{"compound": "H24 Li1 Mn3 Na8 V4", "space_group": "P3m1, no. 156", "method": "ML-r2SCAN", "predicted electronic band gap [eV]": 0.07}
{"compound": "B1 Ga17 Mg18 O27 Se18", "space_group": "P3m1, no. 156", "method": "ML-vdW-DF-cx", "predicted electronic band gap [eV]": 1.00}
{"compound": "Na1 O6 Sc1 Ti2", "space_group": "C2/c, no. 15", "method": "ML-r2SCAN", "predicted electronic band gap [eV]": 4.35}
{"compound": "Ba2 O6 W1 Y1", "space_group": "C2/m, no. 12", "method": "ML-r²SCAN+U", "predicted electronic band gap [eV]": 1.10}
{"compound": "Ag1 Lu1 S2", "space_group": "I4_1/amd, no. 141", "method": "ML-vdW-DF-cx", "predicted electronic band gap [eV]": 0.87}
{"compound": "Ir5 Pt1 Si2", "space_group": "I4/mcm, no. 140", "method": "ML-r2SCAN", "predicted electronic band gap [eV]": 0.00}
{"compound": "Pd8 Pt2 Sb1", "space_group": "C2/m, no. 12", "method": "ML-r2SCAN", "predicted electronic band gap [eV]": 0.00}
{"compound": "B15 Cu16 Se32 Tl1", "space_group": "I-4, no. 82", "method": "ML-r²SCANh", "predicted electronic band gap [eV]": 2.03}
{"compound": "Ta4V3Rh", "space_group": "P4/mmm", "method": "ML-r²SCAN+D4", "predicted electronic band gap [eV]": 0.00}
{"compound": "Ge1 O5 Se1", "space_group": "P2_1/c, no. 14", "method": "ML-r2SCAN", "predicted electronic band gap [eV]": 2.04}
{"compound": "NiPtSb4", "space_group": "P2/c", "method": "ML-r2SCAN", "predicted electronic band gap [eV]": 0.00}
{"compound": "Au1 Ca2 Si2", "space_group": "C2/m, no. 12", "method": "ML-r2SCAN", "predicted electronic band gap [eV]": 0.00}
{"compound": "TiRh5", "space_group": "Cmmm", "method": "ML-r2SCAN", "predicted electronic band gap [eV]": 0.00}
{"compound": "C23H14N2", "space_group": "P2_1, no. 4", "method": "ML-r²SCAN+rVV10", "predicted electronic band gap [eV]": 2.02}
{"compound": "Cl2 Se1 Th1", "space_group": "Pmmn, no. 59", "method": "ML-r2SCAN", "predicted electronic band gap [eV]": 2.51}
{"compound": "Y4Sc12Al3Ga18Pt3", "space_group": "P4/mmm", "method": "ML-r2SCAN", "predicted electronic band gap [eV]": 0.00}